HgSc₂GeS₆ in P2₁/c, no. 14; ML-HSE06; predicted band gap: 2.51 eV
yttrium beryllium aluminum oxide Y₂BeAl₂O₇ in P4̄2₁m, no. 113; ML-HSE06; predicted band gap: 6.27 eV
LiBaAgSiO₄ in I4̄, no. 82; ML-GW (G0W0 from r²SCAN); predicted band gap: 4.25 eV
barium zirconium oxide Ba₄Zr₃O₁₀ in Cmce, no. 64; ML-HSE06; predicted band gap: 5.08 eV